AgCa₃In₁₂ (P4/mmm, No. 123) | ML-r2SCAN meta-GGA | phonon-limited resistivity at 300 K: 21 μΩ cm
Ag₂Ga₂Mg₄Zn (P-1, No. 2) | ML-DFT (PBEsol) | phonon-limited resistivity at 300 K: 14 μΩ cm
CSc (Fm-3m, No. 225) | ML-r2SCAN meta-GGA | phonon-limited resistivity at 300 K: 18 μΩ cm
C₂CuTh₂ (I4/mmm, No. 139) | ML-r2SCAN meta-GGA | phonon-limited resistivity at 300 K: 33 μΩ cm
Be₃La₂Ti₂VY (C2/m, No. 12) | ML-r2SCAN meta-GGA | phonon-limited resistivity at 300 K: 146 μΩ cm
Nb12InGa5Fe6Sn (R3) | ML-r2SCAN meta-GGA | phonon-limited resistivity at 300 K: 131 μΩ cm
Al₂Ba₃CeCoGe₆ (C2, No. 5) | ML-r2SCAN meta-GGA | phonon-limited resistivity at 300 K: 136 μΩ cm
Ca₁₂Cu₅Ga₉Sc₂Sn (P4/mbm, No. 127) | ML-PBEsol + spin-orbit coupling | phonon-limited resistivity at 300 K: 76 μΩ cm
FeLaSn (P4/nmm, No. 129) | ML-r2SCAN meta-GGA | phonon-limited resistivity at 300 K: 124 μΩ cm
Ag₉CaNi₆Rb₂ (P6/mmm, No. 191) | ML-r2SCAN meta-GGA | phonon-limited resistivity at 300 K: 15 μΩ cm
Cu₄HfMg (F-43m, No. 216) | ML-r2SCAN meta-GGA | phonon-limited resistivity at 300 K: 25 μΩ cm
GeTeTi (P4/nmm, No. 129) | ML-r2SCAN meta-GGA | phonon-limited resistivity at 300 K: 27 μΩ cm
CoP₂W (P6₃/mmc, No. 194) | ML-PBEsol + spin-orbit coupling | phonon-limited resistivity at 300 K: 27 μΩ cm
CoNi2Pd3 (Pmmn) | ML-r2SCAN meta-GGA | phonon-limited resistivity at 300 K: 4.0 μΩ cm
Rh2SnBi (I4mm) | ML-PBEsol + spin-orbit coupling | phonon-limited resistivity at 300 K: 24 μΩ cm
Zr6Mo5P (C2/m) | ML-r2SCAN meta-GGA | phonon-limited resistivity at 300 K: 71 μΩ cm
C₁₇Mo₃Ti₁₈ (P3₁12, No. 151) | ML-DFT (PBEsol) | phonon-limited resistivity at 300 K: 42 μΩ cm
Au4Cd3Tl (I4/mmm) | ML-DFT (PBEsol) | phonon-limited resistivity at 300 K: 11 μΩ cm
Cu₆Ga₆Zr (Immm, No. 71) | ML-r2SCAN meta-GGA | phonon-limited resistivity at 300 K: 14 μΩ cm
Nb8Sb5 (Pm) | ML-r2SCAN meta-GGA | phonon-limited resistivity at 300 K: 121 μΩ cm
N₇TiY₄Zr₃ (C2/m, No. 12) | ML-r2SCAN meta-GGA | phonon-limited resistivity at 300 K: 42 μΩ cm
Sc2MgGe (R-3m) | ML-r2SCAN meta-GGA | phonon-limited resistivity at 300 K: 47 μΩ cm
Ge₄Ir₂Sr₃ (Amm2, No. 38) | ML-r2SCAN meta-GGA | phonon-limited resistivity at 300 K: 64 μΩ cm
NbRhAs2 (Pnma) | ML-r2SCAN meta-GGA | phonon-limited resistivity at 300 K: 71 μΩ cm